ML estimates for known or invented materials (not calculations):

crystal & space group & functional & average interband ε₂ between 800 and 2500 nm \\
\hline
Rh$_4$Zr$_4$La$_3$Ca & Imma & ML-DFT-r2SCAN & 34.1 \\
HfMnP$_2$ & R$\bar{3}$m & ML-DFT-r2SCAN & 21.7 \\
Au$_3$Pt$_2$Hg$_2$CoZn$_4$ & P6$_3$/mmc & ML-DFT-r2SCAN & 48.9 \\
YHfRhPt & P4mm & ML-DFT-r2SCAN & 25.9 \\